# Values estimated by a neural network for materials that may not exist (not first-principles results)

We ran ML-HSE06 on the (010) surface of GaTaO4 in Pna21 (from the bulk band edges) and found that its VBM depth below vacuum is 8.93 eV.
We ran ML-HSE06 with spin–orbit coupling on the interface of Si0.75Ge0.15625Sn0.09375 with Si on a (110) Si substrate (remark: this method failed a lab check) and found that its valence band offset (Si0.75Ge0.15625Sn0.09375 relative to Si) is 0.56 eV.
We ran ML-r²SCAN on rhombohedral AlRh4Si3 in R3 and found that its plasma energy ħω_p is 2.97 eV.
We ran ML-HSE06 on In2AlAsTe3 in Cm and found that its electronic dielectric constant is 8.8.